Estimates, from a fitted model

For each compound: ML-estimated electron effective mass [m₀]; ML-estimated band-gap energy [eV]
I₆Rb₂S | 0.35 1.5
InP0.29Ge0.71 (F-43m) | 0.075 0.46
BiClSe | 0.38 1.5
In₀.₀₉Al₀.₉₁N (indium aluminum nitride) | 0.35 5.1
Dy₂Se₃ (dysprosium selenide) | 0.46 1.8
BiHTe | 0.20 0.49
ZnGeSb2 (I-42d) | 0.033 0.53
BrSbTe | 0.27 1.4
HI0.8Cl0.2 | 0.50 4.8
Nb₀.₀₅Ru₀.₉₅S₁.₉ (niobium ruthenium sulfide) | 0.44 1.4
Li4MgW3O12 | 3.2 4.2
MgRh₂Se₄ (magnesium rhodium selenide) | 0.38 1.1
Cd₃N₂ (cadmium nitride) (Ia3̄) | 0.049 0.46
Eu₂AlI₉ (europium aluminum iodide) | 3.3 1.9
Cd₁.₁₅In₁.₇Hf₀.₁₄₈₅Zr₀.₀₀₁₅O₄ | 0.22 3.1
Zr₁.₀₃As₀.₁Se₁.₉ | 0.57 0.9